None of the values below was calculated or measured; each is a machine-learned estimate of what the named method would yield. Some random noise has been added.

Method: estimated HSE06; property: neutral-pair binding energy; structure: the nearest-neighbour configuration of Ca occupying one Si site and a single O atom replacing Ge in SiGe, ordered as zinc blende (the real alloy is random); value: about 3.0 eV.
For reference, the estimated HSE06 vacancy-dopant cluster binding energy (amount by which the neutral cluster lies below all its isolated neutral parts) for a dopant-vacancy complex of composition SeS2V in Si (Fd-3m) is 8.0 eV.
For the nearest-neighbour configuration of a single B atom replacing Si and the Au-on-Ge substitution in SiGe (F-43m), the estimated HSE06 pairing energy (isolated neutral defects minus neutral pair, positive if bound) is 0.0 eV.
The table lists the estimated HSE06 overall binding energy for a vacancy decorated with two In and two Se on adjacent substitutional sites in germanium (remark: all defects neutral) as 6.29 eV.
The estimated HSE06 result for the interstitial trapping energy (energy before capture minus energy after, neutral charge states throughout) of an extra Na atom between lattice sites attached to a monovacancy with one Bi substituted in its first shell in Si is 1.8 eV.
This section concerns Mn on a host lattice site directly beside one Ti atom in place of a host Si atom in Si, whose complex binding energy (sum of the two neutral formation energies minus that of the neutral pair) in estimated HSE06 is 1.6 eV.
For an extra Pt atom between lattice sites in the first coordination shell of O substituting for Si in SiGe, the neutral-pair binding energy at the estimated HSE06 level of theory is about 1.8 eV.
Method: estimated HSE06; property: binding energy (separated minus paired, all defects neutral); structure: one Fe atom in place of a host Si atom and one Au atom in an interstitial position on neighbouring sites in SiGe (F-43m); value: 2.33 eV.
The total binding energy obtained with estimated HSE06 for the vacancy-dopant cluster Ga3V in germanium (remark: all defects neutral) is 1.7 eV.
Note on an interstitial Cl atom held at a vacancy with two S on neighbouring lattice sites in Ge: trap binding energy (last interstitial only, all species neutral, positive if trapped) with estimated HSE06 is 3.2 eV.
For reference, the estimated HSE06 binding energy (drop in energy from two distant neutral defects to one neutral pair) for SiGe, ordered as zinc blende (the real alloy is random) containing In at a site normally held by Si and an interstitial Hf atom as nearest neighbours is 1.7 eV.
Estimated HSE06 neutral binding energy (referenced to the two isolated neutral defects, positive if pairing is favoured) for a pair of adjacent defects in SiGe, ordered as zinc blende (the real alloy is random) comprising an extra S atom between lattice sites and the Ca-on-Si substitution: about 2.0 eV.
If you need the binding energy (drop in energy from two distant neutral defects to one neutral pair) for the 1NN complex of Au substituting for Si with F at an interstitial site in SiGe, estimated HSE06 gives 1.2 eV.
In estimated HSE06, the defect binding energy (pair and separate parts all uncharged, positive means bound) associated with one Ni atom in an interstitial position directly beside Sb at a site normally held by Si in SiGe, ordered as zinc blende (the real alloy is random) is 0.35 eV.
